Estimated by a model fitted to DFT

ML-predicted r2SCAN+rVV10 gives a tetragonal TaO2(100)/cubic NdPt2(110) stack a work of separation of 1.9 J/m².

ML-predicted r2SCAN+rVV10 predicts that Fm-3m NaI(110) on F-43m ZrCoBi(110) has a work of separation of 1.1 J/m².

ML-predicted r2SCAN+rVV10 predicts that a tetragonal AgAlSe2(110)/monoclinic CaAl4O7(100) stack has a work of separation of 1 J/m².

ML-predicted r2SCAN+rVV10 predicts that La(001) bonded to N-ended TaN(11−21) (ε-TaN type) (remark: this method has passed no lab check, and failed one on pairs that react) has a work of separation of 3.1 J/m².

ML-predicted r2SCAN+rVV10 predicts that a cubic RuSi(100)/orthorhombic Ba2ZnAs2(010) stack has a work of separation of 1.8 J/m².

ML-predicted r2SCAN+rVV10 gives Fm-3m Fe3Al(100) on P6/mmm TaB2(10-12) a work of separation of 5 J/m².

ML-predicted r2SCAN+rVV10 predicts that a cubic Pd(100)/hexagonal NiSb(10-11) stack has a work of separation of 3.5 J/m².

ML-predicted r2SCAN+rVV10 gives Fm-3m Cu(100) on P4/nmm LaOCl(001) (remark: this method failed a lab check: work of separation) a work of separation of 0.5 J/m².

ML-predicted r2SCAN+rVV10 gives a cubic CoSi(110)/tetragonal Hf3Si2(110) stack a work of separation of 4.2 J/m².

ML-predicted r2SCAN+rVV10 predicts that P63/mmc Ru(10-11) on Pnma GdScO3(110) (remark: this method failed a lab check: work of separation) has a work of separation of 1.8 J/m².

ML-predicted r2SCAN+rVV10 predicts that Pb(001) bonded to TaN(10−11) (ε-TaN type) (remark: this method has passed no lab check, and failed one on pairs that react) has a work of separation of 1.4 J/m².

ML-predicted r2SCAN+rVV10 gives I4/mmm In(001) on Pm-3m VTc(100) a work of separation of 3.6 J/m².